About these data: all values are estimated by a machine-learned model of the named method and are neither calculated nor measured. Some random noise has been added.

If you need the work of separation (relaxed separated slabs minus the joined interface, per unit area, with the impurity on its preferred side) for YTaO4(010) covered first with an amount of N equivalent to 0.85 ML and then with Ir(111) (remark: not checked against measurements), surrogate DFT (r2SCAN) gives 0.07 J m-2.
With surrogate hybrid DFT (HSE06), the association energy for neutral pair from neutral constituents (positive = bound) for the Br–Pd complex (Br_S–Pd_Zn) in zinc-blende ZnS (F-43m, no. 216) is about 1.8 eV.
Modelling the Co_i defect at the Si(110) face beneath a layer of Mo (remark: an idealized interface) with surrogate DFT (r2SCAN), one finds that the bulk-to-interface transfer energy (dopant energy at the best interface site minus that in the semiconductor) is about -2.1 eV.
Here the relaxed separation energy per unit area for an overlayer of Ta(110) on YTaO4(010) with C impurities at 6.5e14 cm⁻² at the buried interface (remark: this method failed a lab check: a work of adhesion's change between two substrates) is given by surrogate r2SCAN+rVV10 as 0.1 J m-2.
For the Cu(111)-on-Sr-terminated SrMoO3(001) interface carrying B at a dose of 1.3e15 cm^-2 (remark: not checked against measurements), surrogate DFT (r2SCAN) gives the relaxed work of separation (cost per unit area of detaching the film, with the impurity on the more favourable face) as 1.6 J m-2.
In surrogate DFT (r2SCAN), the bulk-to-interface transfer energy (dopant energy at the best interface site minus that in the semiconductor) associated with an extra Pt atom between lattice sites at the interface of BaGe6 on Si(001) (remark: an idealized interface) is -2.64 eV.
